Rough figures, taken from calculations and perturbed at random.

For Ca on Al's site next to Hf on Al's site in α-Al2O3 (R-3c), the binding energy for neutral defects (positive means attraction) at the approximate DFT-HSE06 level of theory is about 7.30 eV.
The approximate DFT-HSE06 prediction for the binding energy for neutral defects (positive means attraction) of a pair made of a Ga-on-As antisite defect and a Zn-for-Ga substitution in GaAs is 0.8 eV.
Approximate DFT-HSE06 predicts the binding energy for neutral defects (positive means attraction) for a pair made of a substitutional In impurity and interstitial Li in Ge to be about 0.51 eV.
The approximate DFT-HSE06 result for the binding energy for neutral defects (positive means attraction) of Si on B's site next to a vacancy of B in cubic BAs (F-43m) is 1.8 eV.
For a pair made of a B-for-C substitution and an O-for-C substitution in 4H-SiC (P6_3mc), we find the approximate DFT-HSE06 binding energy for neutral defects (positive means attraction) to be about 2.07 eV.
The value we adopt for the approximate DFT-HSE06 binding energy for neutral defects (positive means attraction) of a pair made of a C-for-O substitution and a S-for-O substitution in monoclinic HfO2 (remark: a level of C_O–S_O may be missing) is about 2.71 eV.
Approximate DFT-HSE06 | a pair made of a N-for-O substitution and a Si-for-Y substitution in cubic Y2O3 | binding energy for neutral defects (positive means attraction) | 3.47 eV
Approximate DFT-HSE06 | a pair made of a Ga-for-Al substitution and a N-for-O substitution in theta-Al2O3 | binding energy for neutral defects (positive means attraction) | -0.43 eV
Question: For F on O's site next to Zn on In's site in bixbyite In2O3 (Ia-3), what is the binding energy for neutral defects (positive means attraction) in approximate DFT-HSE06? Answer: 2.22 eV.
Entry for a pair made of a Ga-for-Si substitution and a Ge-for-Si substitution in 4H-SiC: approximate DFT-HSE06 binding energy for neutral defects (positive means attraction) = -0.55 eV.
Applied to a pair made of a Li-for-Ga substitution and a N-for-O substitution in monoclinic Ga2O3, approximate DFT-HSE06 gives the binding energy for neutral defects (positive means attraction) as about 1.35 eV.
For Lu on Hf's site next to Nb on Hf's site in monoclinic HfO2 (P21/c), the binding energy for neutral defects (positive means attraction) expected from approximate DFT-HSE06 is 3.33 eV.
Evaluating the binding energy for neutral defects (positive means attraction) for N on B's site next to Si on B's site in h-BN (P63/mmc) (remark: the host may rearrange around N_B–Si_B(0)) with approximate DFT-HSE06 gives 1.00 eV.
Modelling As on Ga's site next to Si on Ga's site in zinc-blende GaAs (F-43m) with approximate DFT-HSE06, one finds that the binding energy for neutral defects (positive means attraction) is about 0.32 eV.
We report the approximate DFT-HSE06 binding energy for neutral defects (positive means attraction) for a pair made of a Ti-for-Ga substitution and interstitial H in β-Ga2O3 as 0.5 eV.
